Estimates from a network trained on simulations for real and hypothetical materials (not simulated directly).

a-(SiO2)0.953(Al2O3)0.047 by ML-r²SCAN (remark: a learned potential made the glass) => estimated electronic gap counting tail states 5.2 eV
rhombohedral B2 Ce1 La1 O2 Pb1 S6 in R-3, rhombohedral, (0001) slab by ML-RPBE => Ead of N using RPBE 1.9 eV
I4/mcm BaTe2(101) on P42/nmc ZrO2(100) by ML-r2SCAN+rVV10 with HSE06 band edges => ΔEv (BaTe2 relative to ZrO2) 3.4 eV
P-43m Cu3VS4(100) on P42/mnm SnO2(101) by ML-r2SCAN+rVV10 with HSE06 band edges => ΔEv (Cu3VS4 relative to SnO2) 2.2 eV
P-4m2 AlGaAs2(100) [zincblende (110)] on F-43m TiPtGe(110) by ML-r2SCAN+rVV10 with HSE06 band edges => ΔEv (AlGaAs2 relative to TiPtGe) -0.5 eV
orthorhombic TiSi(210) deposited on rhombohedral LaAlO3(11-20) by ML-r2SCAN+rVV10 (remark: this method failed a lab check) => work of separation (WoS) 1.4 J/m^2
tetragonal As3 Ca1 Cd1 Mg4 Rb3 Sb2 in P-4m2, tetragonal by ML-r2SCAN+rVV10 => conduction-band effective mass 0.26 m₀
hexagonal Al4 Be3 N6 in P63/mmc, hexagonal by ML-HSE06 => estimated energy gap 3.9 eV